A fitted model's guesses for known or invented materials (not first-principles results).

crystal	theory	remark	VBO (film − the substrate) [eV]
film of BiPO4(0001) on Bi2O2Te(103)	ML-r2SCAN+rVV10 with HSE06 band edges	-	-2.68
film of YPtSb(110) on hexagonal GaN(0001)B, fit 2	ML-r2SCAN+rVV10 with HSE06 band edges	-	2.51
film of NaN3(01-12) on CaCl2(010)	ML-r2SCAN+rVV10 with HSE06 band edges	-	1.03
film of Cu2HgSiS4(010) on MnPS3(001)	ML-r2SCAN+rVV10 with HSE06 band edges	-	0.89
film of K2O(111) on GaP(110)	ML-r2SCAN+rVV10 with HSE06 band edges	-	0.94
film of Rb2O(110) on BaHI(001)	ML-r2SCAN+rVV10 with HSE06 band edges	-	2.26
R-3c Ga2O3(0001) on I41/amd ZrSiO4(100)	ML-r2SCAN+rVV10 with HSE06 band edges	-	0.85
film of hexagonal BN(0001) on Cu2SnS3(010)	ML-r2SCAN+rVV10 with HSE06 band edges	-	-1.22
film of Ba2BiSbO6(11-20) on BiOF(001)	ML-r2SCAN+rVV10 with HSE06 band edges	-	1.70
film of ScTaO4(010) on CaSe(100)	ML-r2SCAN+rVV10 with HSE06 band edges	-	-3.06
film of BaCu2S2(101) on InP(111)B, fit 2	ML-r2SCAN+rVV10 with HSE06 band edges	-	0.11
film of monoclinic Al2O3(100) on RbIO3(11-20)	ML-r2SCAN+rVV10 with HSE06 band edges	-	-0.07
film of NdOCl(001) on BeO(0001)B, fit 2	ML-r2SCAN+rVV10 with HSE06 band edges	4f levels left out	0.01
film of As2Te3(201) on MgTiO3(10-14)	ML-r2SCAN+rVV10 with HSE06 band edges	-	3.12
P63/mmc BaAgP(0001) on P63mc ZnO(0001)A	ML-r2SCAN+rVV10 with HSE06 band edges	-	2.43
film of PbS(110) on cubic HfO2(110)	ML-r2SCAN+rVV10 with HSE06 band edges	-	2.53
film of CaGe2O5(010) on Ge(111)	ML-r2SCAN+rVV10 with HSE06 band edges	-	-4.00
Fm-3m PrN(100) on Fd-3m La2Zr2O7(110)	ML-r2SCAN+rVV10 with HSE06 band edges	4f levels left out	2.85
film of SiB3(110) on hexagonal BN(0001)	ML-r2SCAN+rVV10 with HSE06 band edges	-	1.86
film of BaZnOS(011) on Cu3NbS4(110)	ML-r2SCAN+rVV10 with HSE06 band edges	-	-0.01
film of Mg2Ge(111) on BaHI(001)	ML-r2SCAN+rVV10 with HSE06 band edges	-	3.10
film of KAuO2(001) on SrN2O6(111)	ML-r2SCAN+rVV10 with HSE06 band edges	-	4.60
film of AlAs(110) on LaTaO4(100)	ML-r2SCAN+rVV10 with HSE06 band edges	-	3.67
film of SrIn2P2(10-10) on AlF3(0001)	ML-r2SCAN+rVV10 with HSE06 band edges	-	7.04